In6Bi4S3O12 (No. 111); ML-r2SCAN; electronic permittivity by r2SCAN 6.15
Ba2Sn3B2O11 (No. 122); ML-r2SCAN; electronic permittivity by r2SCAN 3.44
RbLiS2O7 (P-1); ML-r2SCAN; electronic permittivity by r2SCAN 2.23
Tl3MnF7 (No. 127); ML-r2SCAN+U and HSE06; electronic permittivity 3.14
BaMgF4 (No. 230); ML-HSE06; electronic permittivity 2.05
Gd3LuGe4O14 (P213); ML-r2SCAN; electronic permittivity 4.02
Ba3Sr3Ti2O10 (P-42m); ML-r2SCAN; electronic permittivity by r2SCAN 4.03
NaSrF3 (No. 63); ML-r2SCAN; electronic permittivity by r2SCAN 2.04
Sr2YBiO6 (No. 146); ML-r2SCAN; electronic permittivity 4.11
K3Li2Br9 (No. 4); ML-HSE06; electronic permittivity 3.48
ZnBPO (No. 160); ML-r2SCAN and HSE06; electronic permittivity 6.07
KMn3FeO8 (No. 8); ML-r2SCAN+U and HSE06; electronic permittivity 5.10
K4SeCl2 (No. 141); ML-r2SCAN and r2SCAN+rVV10; electronic permittivity 2.56
LuNiF5 (C2/c); ML-r2SCAN+U and HSE06; electronic permittivity 2.21
ZnBe3O4 (No. 31); ML-HSE06; electronic permittivity 3.14
MgAuBiS3 (No. 160); ML-r2SCAN; electronic permittivity by r2SCAN 7.32